Estimates, from a fitted model

# ML-estimated thermal conductivity [W/(m K)]; ML-estimated hardness [GPa]; ML-estimated highest optical phonon frequency [cm⁻¹]
Sb0.05Si0.95: 26.8 9 526
TlNaI2: 0.369 0.32 123
HfIn2S5: 1.41 2.9 372
Ag3GeP7: 1.56 5.2 471
orthorhombic LuSmO3 [Pnma]: 2.25 7.8 628
Mg1.96Zn0.04Ge: 4.77 4.9 263
CrOI: 5.8 4.6 593
SiB2O5: 10.1 12 1401
Sc0.6Yb1.4Si2O7: 3.93 11 1058
tetragonal HgCuTe2 [I4/mcm]: 1.49 0.8 174
GaCl: 1.26 0.54 193
Sc0.59Yb1.41Si2O7: 3.92 11 1057
TiRu7: 38.8 4.8 263
ErCsF4: 1.70 1.8 451
Ca2.958Mn0.003Sc0.0743Tb0.0248Ga1.94Te3O12: 1.77 5.3 798
Ge0.01Sn0.99: 46.1 0.9 152